Neural-network predictions:

Formula  Symmetry  Functional  Remark  Estimated electronic band gap [eV]
orthorhombic Y2TePuO8  Pmmm  ML-hybrid DFT (HSE06)  -  2.58
trigonal Cs2PoBi4As8O20  P3m1  ML-hybrid DFT (HSE06)  -  2.56
Ag2In2GeS6  Fdd2  ML-DD-r2SCANH with spin-orbit coupling  -  2.46
AlTl2GaSe2S2  R3m  ML-HSE06 with spin-orbit coupling  -  1.28
triclinic C19H15NO2  P-1  ML-DD-RSH-CAM with spin-orbit coupling  -  4.61
Sr4CoCaO8  Cmmm  ML-hybrid DFT (HSE06)  -  1.20
tetragonal Ca(NH2)2  I41/amd  ML-hybrid DFT (HSE06)  -  4.06
trigonal SrHo2Ge2O8  P-3  ML-hybrid DFT (HSE06)  4f levels left out  5.64
rhombohedral SiAg16GeSe12  R-3m  ML-GW (G₀W₀@HSE06)  -  0.97
triclinic Nb2O4(CO3)  P-1  ML-hybrid DFT (HSE06)  -  3.70
rhombohedral RbCe2ZnHg4S11  R3m  ML-hybrid DFT (HSE06)  -  0.79
hexagonal Sr3U2O9  P63/mmc  ML-hybrid DFT (HSE06)  -  3.71